Machine-learning estimates, not calculations

bixbyite diindium trioxide (Ia-3, no. 206), N–Li complex (N_O–Liᵢ) / surrogate HSE06 / binding energy of the complex for Fermi level at the host's own trapped hole's level (isolated defects minus complex) -1.44 eV
monoclinic HfO2 (P21/c), Ta on Hf's site next to W on Hf's site / ML-estimated HSE06 / binding energy of the complex for (Ta_Hf–W_Hf)⁺³ formed from Ta_Hf⁺¹ + W_Hf⁺² (isolated defects minus complex) -0.27 eV
wurtzite gallium mononitride, P–Sn complex (P_Ga–Sn_Ga) / ML-estimated HSE06 / binding energy of the complex for (P_Ga–Sn_Ga)⁺³ formed from P_Ga⁺² + Sn_Ga⁺¹ (isolated defects minus complex) -0.89 eV
4H-carborundum, As–Cl complex (As_C–Cl_Si) / surrogate HSE06 / binding energy of the complex for (As_C–Cl_Si)⁺⁴ formed from As_C⁺¹ + Cl_Si⁺³ (isolated defects minus complex) -1.27 eV
A-lanthanum sesquioxide, Be–Nb complex (Be_La–Nb_La) / ML-HSE06 / binding energy of the complex for neutral defects (isolated defects minus complex) 3.31 eV
ZB gallium monoarsenide, Nb–Cl complex (Nb_Ga–Clᵢ) / ML-predicted HSE06 / binding energy of the complex for p-type limit, EF = Ev (isolated defects minus complex) -0.16 eV
InGaZnO₄ (indium gallium zinc oxide) (P2/m, no. 10), Sc–vacancy complex (Sc_Ga–V_O), ordered alloy / ML-predicted HSE06 / binding energy of the complex for (Sc_Ga–V_O)⁺² formed from Sc_Ga⁰ + V_O⁺² (isolated defects minus complex) -0.1 eV
beta-trisilicon tetranitride, Y–vacancy complex (Y_Si–V_Si) / ML-HSE06 / binding energy of the complex for (Y_Si–V_Si)⁰ formed from Y_Si⁰ + V_Si⁰ (isolated defects minus complex) 2.53 eV
hexagonal boron nitride, Ca–Ge complex (Ca_B–Ge_B) / ML-HSE06 / binding energy of the complex for (Ca_B–Ge_B)⁻¹ formed from Ca_B⁻¹ + Ge_B⁰ (isolated defects minus complex) 0.56 eV
rutile GeO2 (P42/mnm), Cu on Ge's site next to interstitial Cu / surrogate HSE06 / binding energy of the complex for (Cu_Ge–Cuᵢ)⁻² formed from Cu_Ge⁻³ + Cuᵢ⁺¹ (isolated defects minus complex) 2.14 eV
monoclinic zirconium(IV) oxide (P2₁/c, no. 14), Al–Co complex (Al_Zr–Coᵢ) / ML-predicted HSE06 / binding energy of the complex for EF = Ev + Eg/2 (isolated defects minus complex) 1.25 eV
zinc-blende ZnS (F-43m, no. 216), C–vacancy complex (C_S–V_Zn) / surrogate HSE06 / binding energy of the complex for (C_S–V_Zn)⁺² formed from C_S⁺² + V_Zn⁰ (isolated defects minus complex) 3.07 eV